A fitted model's guesses for materials that may not exist.

ZnSi in contact with a-ZrO2, with 4.5 O/nm² at the interface / ML-r2SCAN (remark: a learned potential made the glass; this method failed a lab check) / effective work function (EWF) 3.95 eV
largely disordered TlZr in contact with a-Al2O3 / ML-r2SCAN (remark: a learned potential made the glass; this method failed a lab check) / effective work function (EWF) 3.72 eV
MnMo on amorphous Al2O3 / ML-r2SCAN (remark: a learned potential made the glass; this method failed a lab check) / effective work function (EWF) 4.04 eV
crystalline Sr in contact with a-SiO2 / ML-r2SCAN (remark: a learned potential made the glass; this method failed a lab check) / effective work function (EWF) 2.84 eV
Lu3Ni on amorphous ZrO2 with 2 O/nm² between them / ML-r2SCAN (remark: a learned potential made the glass; this method failed a lab check) / effective work function (EWF) 3.50 eV
LaAu in contact with a-HfO2 / ML-r2SCAN (remark: a learned potential made the glass; this method failed a lab check) / effective work function (EWF) 3.37 eV
largely disordered CrZr in contact with a-Al2O3, with 2 O/nm² at the interface / ML-r2SCAN (remark: a learned potential made the glass; this method failed a lab check) / effective work function (EWF) 3.52 eV
largely disordered Bi3Os in contact with a-ZrO2, with 4.5 O/nm² at the interface / ML-r2SCAN (remark: a learned potential made the glass; this method failed a lab check) / effective work function (EWF) 4.59 eV
Ga3Sn in contact with a-Al2O3 / ML-r2SCAN (remark: a learned potential made the glass; this method failed a lab check) / effective work function (EWF) 4.06 eV
SbTc in contact with a-HfO2 / ML-r2SCAN (remark: a learned potential made the glass; this method failed a lab check) / effective work function (EWF) 4.61 eV
La in contact with a-Al2O3, with 2 O/nm² at the interface / ML-r2SCAN (remark: a learned potential made the glass; this method failed a lab check) / effective work function (EWF) 3.36 eV
crystalline Ti3YC4 in contact with a-HfSiO4, with 7 O/nm² at the interface / ML-r2SCAN (remark: a learned potential made the glass; this method failed a lab check) / effective work function (EWF) 4.08 eV
Hf3Os in contact with a-ZrO2 / ML-r2SCAN (remark: a learned potential made the glass; this method failed a lab check) / effective work function (EWF) 3.67 eV
crystalline PtRu in contact with a-HfSiO4, with 4.5 O/nm² at the interface / ML-r2SCAN (remark: a learned potential made the glass; this method failed a lab check) / effective work function (EWF) 5.96 eV
Co3Fe in contact with a-HfSiO4 / ML-r2SCAN (remark: a learned potential made the glass; this method failed a lab check) / effective work function (EWF) 4.45 eV
Sc in contact with a-SiO2 / ML-r2SCAN (remark: a learned potential made the glass; this method failed a lab check) / effective work function (EWF) 3.33 eV
crystalline MnW in contact with a-ZrO2, with 7 O/nm² at the interface / ML-r2SCAN (remark: a learned potential made the glass; this method failed a lab check) / effective work function (EWF) 4.49 eV
crystalline HfZrN2 on amorphous HfSiO4 / ML-r2SCAN (remark: a learned potential made the glass; this method failed a lab check) / effective work function (EWF) 4.71 eV
crystalline W3LaN4 in contact with a-Al2O3 / ML-r2SCAN (remark: a learned potential made the glass; this method failed a lab check) / effective work function (EWF) 4.08 eV
crystalline W3AlN4 in contact with a-Al2O3, with 4.5 O/nm² at the interface / ML-r2SCAN (remark: a learned potential made the glass; this method failed a lab check) / effective work function (EWF) 4.66 eV
Ca3Zn in contact with a-ZrO2 / ML-r2SCAN (remark: a learned potential made the glass; this method failed a lab check) / effective work function (EWF) 3.54 eV
Pt3Sb on amorphous Al2O3 / ML-r2SCAN (remark: a learned potential made the glass; this method failed a lab check) / effective work function (EWF) 4.98 eV
Pt3Nb in contact with a-ZrO2, with 4.5 O/nm² at the interface / ML-r2SCAN (remark: a learned potential made the glass; this method failed a lab check) / effective work function (EWF) 5.00 eV
Ni3Zr in contact with a-HfO2, with 7 O/nm² at the interface / ML-r2SCAN (remark: a learned potential made the glass; this method failed a lab check) / effective work function (EWF) 4.32 eV